Estimates, from a fitted model

For each compound: ML-estimated band gap E_g [eV]; ML-estimated thermal conductivity [W/(m K)]; ML-estimated bulk modulus [gigapascals]; ML-estimated static dielectric constant
MnNbHCl$_{8}$ | 2.85 0.91 13 6.0
Cs$_{2}$AgCr$_{0.8}$Sb$_{0.2}$Br$_{6}$ | 1.84 0.329 21 8.9
Ti$_{0.8}$Zr$_{0.2}$Se$_{2}$ | 0.11 2.65 40 73
Cs3Sb0.8Bi1.2Cl9 | 2.83 0.303 15 12.0
Sn$_{0.41}$Al$_{0.59}$Se$_{2}$ | 1.79 1.62 22 11.0
KBeSb | 1.39 8.6 31 10.4
CuGa$_{0.949}$Sn$_{0.051}$Se$_{2}$ | 1.61 4.27 66 10.8
AgBr0.1Cl0.9 | 3.02 0.57 43 10.8
P$_{2}$Te$_{3}$ | 1.03 1.65 28 87
Cs$_{3}$B$_{6}$BrO$_{10}$ | 6.37 1.56 51 6.1
Re0.49Nb0.51O3 | 2.69 4.07 44 45.3
CsEr2Ag3S5 | 2.38 0.64 54 13.4
H$_{2}$Cd$_{3}$(SeO$_{3}$)$_{4}$ | 4.75 1.32 39 8.4
K$_{2}$Mg$_{6}$O$_{7}$ | 5.71 5.8 100 8.8
Na$_{0.3}$Tl$_{0.7}$FeSe$_{2}$ | 0.66 1.35 26 18.2
Sr$_{0.85}$Hg$_{0.15}$Te | 2.24 1.03 37 12.0